Machine-learned estimates follow: all values approximate what the named method would give, and none is a calculation or measurement. Some random noise has been added.

With the ML-estimated r2SCAN functional, the relaxed separation energy per unit area for the Cr(110)/Y2SiO5(001) (X2 oxyorthosilicate structure) interface after the addition of an amount of Zr equivalent to 0.21 ML (remark: not checked against measurements) works out to 1.93 J/m².
For one B atom in an interstitial position paired with one Mn atom in an interstitial position at nearest-neighbour distance in zinc-blende CdTe (remark: all defects neutral), the ML-estimated HSE06 pair binding energy is 3.50 eV.
Result for the dopant-decorated vacancy Mg2V in Si (Fd-3m) after capturing the N_i defect (remark: all defects neutral), ML-estimated HSE06 level, binding energy of the added interstitial: 3.9 eV.
ML-estimated r2SCAN puts the film-substrate work of separation (including relaxation, with the impurity remaining on the surface where it is more stable) for Ni(111) deposited over 1.1e15 atoms/cm² of B on BaF2(111) (fluorite structure) (remark: not checked against measurements) at 0.3 J/m².
Our ML-estimated r2SCAN estimate of the relaxed separation work for Ru(0001) in contact with rhombohedral perovskite-type LaAlO3(10-10) across an interface containing 2.9e14 N atoms per square centimetre (remark: not checked against measurements) is 0.65 J/m².
Modelling a complex of the Br_O substitutional defect and the Mo_i defect at nearest-neighbour separation in ZnO (P63mc) with ML-estimated HSE06, one finds that the defect binding energy (pair and separate parts all uncharged, positive means bound) is -0.44 eV.
